# Predictions of a model fitted to DFT for real and hypothetical materials (not calculations)

[ML-r²SCAN+U] Ta5Mn5Al2Bi3O30 in P4_2nm: vibrational free energy (100 K) = 70 meV/atom
[ML-r²SCAN+rVV10] CrPSe2S2 in C2/m: vibrational free energy (100 K) = 41 meV/atom
[ML-r2SCAN] CaGaGeO6 in P-31c: vibrational free energy (100 K) = 66 meV/atom
[ML-r2SCAN] CuCaO2 in I41/amd: vibrational free energy (100 K) = 54 meV/atom
[ML-r2SCAN] VZrAs in P4/nmm: vibrational free energy (100 K) = 35 meV/atom
[ML-r²SCAN+U] LiCuMnGeO4 in I-4: vibrational free energy (100 K) = 62 meV/atom
[ML-r2SCAN] BaFe2P2 in I4/mmm: vibrational free energy (100 K) = 35 meV/atom
[ML-r2SCAN] KSbF6 in R-3: vibrational free energy (100 K) = 47 meV/atom
[ML-r2SCAN] half-Heusler LiInSi: vibrational free energy (100 K) = 38 meV/atom
[ML-r2SCAN] YZnB in P4/nmm: vibrational free energy (100 K) = 46 meV/atom
[ML-r2SCAN] BaSrC2O6 in P-1: vibrational free energy (100 K) = 92 meV/atom
[ML-r2SCAN] LiIO4 in P2_1/c: vibrational free energy (100 K) = 65 meV/atom
[ML-r2SCAN] Hf2Sb in P6_3/mmc: vibrational free energy (100 K) = 15 meV/atom
[ML-r²SCAN+rVV10] Y8Si3Te4Se in R-3m: vibrational free energy (100 K) = 23 meV/atom
[ML-r²SCAN+U] CuO2 in C2/c: vibrational free energy (100 K) = 70 meV/atom
[ML-r2SCAN] Sr3LaGa4Au4 in P4/mmm: vibrational free energy (100 K) = 9 meV/atom
[ML-r2SCAN] AgCrZrS4 in P2: vibrational free energy (100 K) = 33 meV/atom
[ML-r2SCAN] Y7AlTcSi7O28 in P1: vibrational free energy (100 K) = 83 meV/atom
[ML-r2SCAN] Rb2Gd4Cu4S9 in C2/m: vibrational free energy (100 K) = 25 meV/atom
[ML-r2SCAN] Ga3Cu2Sb2P2AuS4 in P2/c: vibrational free energy (100 K) = 30 meV/atom
[ML-r2SCAN] Mg8Rh4La in Fd-3m: vibrational free energy (100 K) = 29 meV/atom
[ML-r2SCAN] Cu2HgGeS4 in Pmn2_1: vibrational free energy (100 K) = 30 meV/atom
[ML-r2SCAN] Li2In2SiS6 in Cc: vibrational free energy (100 K) = 41 meV/atom
[ML-r²SCAN+rVV10] In7GaSb2As6 in P2/c: vibrational free energy (100 K) = 17 meV/atom